{"formula": "Ba2Pt3AgSn4", "sg": "P-4m2", "xc": "ML-r²SCAN", "reflectivity at 650 nm [%]": 62.4}
{"formula": "tetragonal SrSn4Ga2 intermetallic", "sg": "I4/mcm", "xc": "ML-r²SCAN", "reflectivity at 650 nm [%]": 65.8}
{"formula": "Au2Rh2Pd", "sg": "I4/mmm", "xc": "ML-r²SCAN", "reflectivity at 650 nm [%]": 74.3}
{"formula": "tetragonal Ta9Ga4 intermetallic", "sg": "I4/m", "xc": "ML-r²SCAN", "reflectivity at 650 nm [%]": 54.6}
{"formula": "tetragonal Y2Pt9Ge (yttrium platinum germanide)", "sg": "P4/mmm", "xc": "ML-r²SCAN", "reflectivity at 650 nm [%]": 53.3}
{"formula": "monoclinic Sr2CuY3 intermetallic", "sg": "Cm", "xc": "ML-r²SCAN", "reflectivity at 650 nm [%]": 55.7}
{"formula": "rhombohedral MgMn2InFe2Au4", "sg": "R3m", "xc": "ML-r²SCAN", "reflectivity at 650 nm [%]": 58.9}
{"formula": "cubic ZrTi2AsP2", "sg": "F-43m", "xc": "ML-r²SCAN", "reflectivity at 650 nm [%]": 45.6}
{"formula": "orthorhombic TmGaAl intermetallic", "sg": "Pnma", "xc": "ML-r²SCAN", "reflectivity at 650 nm [%]": 53.4}
{"formula": "orthorhombic ZrAuSnGa intermetallic", "sg": "Pmmm", "xc": "ML-r²SCAN", "reflectivity at 650 nm [%]": 56.9}
{"formula": "orthorhombic SrRuGa4 intermetallic", "sg": "Pmma", "xc": "ML-r²SCAN", "reflectivity at 650 nm [%]": 48.3}
{"formula": "orthorhombic CoNi3 intermetallic", "sg": "Pbcn", "xc": "ML-r²SCAN", "reflectivity at 650 nm [%]": 69.5}